Approximate values from a learned model for materials that may not exist (not simulated directly).

1L-GeSe in contact with VSe₂ by ML-r2SCAN+rVV10 with HSE06 band edges (remark: this method failed a lab check) → n-SBH 1.7 eV